Surrogate-model predictions

When the Ca-Be pair (Ca_Hf–Be_i) in baddeleyite-type hafnium dioxide is calculated with ML-estimated hybrid DFT (HSE06), the E_bind (positive if bound) for E_F at midgap is 1.49 eV. When Ga on N's site next to Sr on Si's site in beta-Si3N4 in P63/m is calculated with estimated hybrid DFT (HSE06), the E_bind (positive if bound) for (Ga_N-Sr_Si)^-4 from Ga_N^-2 + Sr_Si^-2 is -1.2 eV. When the W-vacancy pair (WHf–VZr) in HfZrO4 (hafnium zirconate) in Pc (ordered alloy) is calculated with ML-hybrid DFT (HSE06), the E_bind (positive if bound) for (W_Hf-V_Zr)^-7 from W_Hf^-3 + V_Zr^-4 is -1.18 eV. We ran surrogate hybrid DFT (HSE06) on the Sr-H pair (Sr_Zn–H_i) in wurtzite zinc monoxide and found that its E_bind (positive if bound) for neutral pair from neutral constituents is 0.23 eV. We ran surrogate hybrid DFT (HSE06) on Cd on Si's site next to Zr on Hf's site in HfSiO4 in I41/amd and found that its E_bind (positive if bound) for (Cd_Si-Zr_Hf)^+2 from Cd_Si^+2 + Zr_Hf^0 is 0.08 eV. We ran ML-predicted hybrid DFT (HSE06) on C on Si's site next to interstitial Mn in diamond cubic Si in Fd-3m and found that its E_bind (positive if bound) for E_F at midgap is 0.07 eV. We ran ML-predicted hybrid DFT (HSE06) on the Be-W pair (BeGa–WGa) in zinc-blende gallium monophosphide and found that its E_bind (positive if bound) for (Be_Ga-W_Ga)^+1 from Be_Ga^-1 + W_Ga^+2 is 0.64 eV. When F on O's site next to Zn on Be's site in wurtzite BeO in P63mc is calculated with estimated hybrid DFT (HSE06), the E_bind (positive if bound) for (F_O-Zn_Be)^-3 from F_O^-1 + Zn_Be^-2 is 1.66 eV. When the complex formed by a Ga atom occupying a P lattice site and interstitial vanadium in zinc-blende indium monophosphide in F-43m is calculated with estimated hybrid DFT (HSE06), the E_bind (positive if bound) for E_F at midgap is 1.74 eV. We ran ML-estimated hybrid DFT (HSE06) on the As-Y pair (AsN–YGa) in wurtzite gallium mononitride in P63mc and found that its E_bind (positive if bound) for (As_N-Y_Ga)^+1 from As_N^+1 + Y_Ga^0 is -0.16 eV. When the C-Na pair (C_i–Na_i) in 4H-carborundum is calculated with surrogate hybrid DFT (HSE06), the E_bind (positive if bound) for (C_i-Na_i)^+3 from C_i^+2 + Na_i^+1 is -0.74 eV. When the H-Mn pair (H_i–Mn_i) in C-type yttrium(III) oxide is calculated with surrogate hybrid DFT (HSE06), the E_bind (positive if bound) for E_F at midgap is -0.02 eV. We ran ML-predicted hybrid DFT (HSE06) on a vacancy of S next to interstitial N in 2H-MoS2 in P63/mmc and found that its E_bind (positive if bound) for (V_S-N_i)^+1 from V_S^0 + N_i^+1 is 1.78 eV. When Nb on Ga's site next to a vacancy of Ga in β-Ga2O3 in C2/m is calculated with ML-estimated hybrid DFT (HSE06), the E_bind (positive if bound) for E_F at midgap is 2.86 eV. When the Y-vacancy pair (YZn–VTe) in zinc-blende ZnTe is calculated with ML-predicted hybrid DFT (HSE06), the E_bind (positive if bound) for (Y_Zn-V_Te)^+1 from Y_Zn^+1 + V_Te^0 is 0.68 eV. We ran ML-estimated hybrid DFT (HSE06) on As on O's site next to Sn on In's site in bixbyite In2O3 in Ia-3 and found that its E_bind (positive if bound) for (As_O-Sn_In)^+6 from As_O^+5 + Sn_In^+1 is -1.53 eV.